Estimates for ideal, clean interfaces

{"formula": "Nb(100) grown on Cu(110)", "xc": "surrogate r2SCAN+rVV10", "work of separation W_sep [J/m^2]": 3.8}
{"formula": "ScB12(110) grown on MgTe2O5(001)", "xc": "surrogate r2SCAN+rVV10", "remark": "this method failed a lab check: work of separation", "work of separation W_sep [J/m^2]": 1.49}
{"formula": "OsAs2(010) grown on rhombohedral LaAlO3(10-14)", "xc": "surrogate r2SCAN+rVV10", "work of separation W_sep [J/m^2]": 1}
{"formula": "CrN(100) grown on cubic CsPbBr3(100)", "xc": "surrogate r2SCAN+rVV10", "work of separation W_sep [J/m^2]": 0.69}
{"formula": "Er(0001) grown on Rb2O(100)", "xc": "surrogate r2SCAN+rVV10", "remark": "this method failed a lab check: work of separation", "work of separation W_sep [J/m^2]": 0.31}
{"formula": "PtIn2(111) grown on Ag2ZnSnS4(001)", "xc": "surrogate r2SCAN+rVV10", "remark": "this method failed a lab check: work of separation", "work of separation W_sep [J/m^2]": 0.92}
{"formula": "CaPtO3(110) grown on BaTiF6(11-20)", "xc": "surrogate r2SCAN+rVV10", "work of separation W_sep [J/m^2]": 0.76}
{"formula": "Co2FeSi(111) grown on Pt3Ge2(100)", "xc": "surrogate r2SCAN+rVV10", "work of separation W_sep [J/m^2]": 4.23}
{"formula": "B6O(0001) grown on Cu2O(111)", "xc": "surrogate r2SCAN+rVV10", "work of separation W_sep [J/m^2]": 2.88}
{"formula": "Al(111) grown on PbS(111)", "xc": "surrogate r2SCAN+rVV10", "remark": "this method failed a lab check: work of separation", "work of separation W_sep [J/m^2]": 0.46}
{"formula": "Fm-3m Al(110) on Fm-3m SnF3(110)", "xc": "surrogate r2SCAN+rVV10", "remark": "this method failed a lab check: work of separation", "work of separation W_sep [J/m^2]": 1.78}
{"formula": "P63/mmc Ti(10-11) on R-3m Ba3Nb2O8(0001)", "xc": "surrogate r2SCAN+rVV10", "remark": "this method failed a lab check: work of separation", "work of separation W_sep [J/m^2]": 1.28}
{"formula": "TmMg(100) grown on Li(110)", "xc": "surrogate r2SCAN+rVV10", "work of separation W_sep [J/m^2]": 1.47}
{"formula": "TiB(001) grown on Pb(111)", "xc": "surrogate r2SCAN+rVV10", "work of separation W_sep [J/m^2]": 2.27}
{"formula": "V5Si3(110) grown on Nb2GaC(10-10)", "xc": "surrogate r2SCAN+rVV10", "work of separation W_sep [J/m^2]": 2.93}
{"formula": "Hf3AlN(001) grown on ZrSi(001)", "xc": "surrogate r2SCAN+rVV10", "work of separation W_sep [J/m^2]": 2.84}
{"formula": "NiSi(011) grown on YSe(100)", "xc": "surrogate r2SCAN+rVV10", "work of separation W_sep [J/m^2]": 1.85}
{"formula": "Fm-3m Ir2P(111) on Pm-3m SrTiO3(100)", "xc": "surrogate r2SCAN+rVV10", "remark": "this method failed a lab check: work of separation", "work of separation W_sep [J/m^2]": 1.25}
{"formula": "Ta2C(10-10) grown on TbZn(100)", "xc": "surrogate r2SCAN+rVV10", "work of separation W_sep [J/m^2]": 4.35}
{"formula": "Pnma Ni2Si(001) on Cmcm NiB(110)", "xc": "surrogate r2SCAN+rVV10", "work of separation W_sep [J/m^2]": 3.63}
{"formula": "I4/mcm Ta2Si(112) on Fm-3m Al(100)", "xc": "surrogate r2SCAN+rVV10", "work of separation W_sep [J/m^2]": 3.33}
{"formula": "Na(110) grown on LuNbO4(010)", "xc": "surrogate r2SCAN+rVV10", "remark": "this method failed a lab check: work of separation", "work of separation W_sep [J/m^2]": 0.67}
{"formula": "Hf5Si3(0001) grown on Ac(111)", "xc": "surrogate r2SCAN+rVV10", "work of separation W_sep [J/m^2]": 2.42}
{"formula": "TbZn(110) grown on RbSmO2(10-14)", "xc": "surrogate r2SCAN+rVV10", "remark": "this method failed a lab check: work of separation", "work of separation W_sep [J/m^2]": 1.14}